Sc5Mn3Ir12 in P1 by ML-GGA-PBEsol -> resistivity at 300 K 123 μΩ cm
Ca3Sn5W9Au3 in P222 by ML-GGA-PBEsol -> resistivity at 300 K 66 μΩ cm
MgNiPt4Zn4 in Pm by ML-r²SCAN -> resistivity at 300 K 6.4 μΩ cm
La2GeSi in Amm2 by ML-r²SCAN -> resistivity at 300 K 55 μΩ cm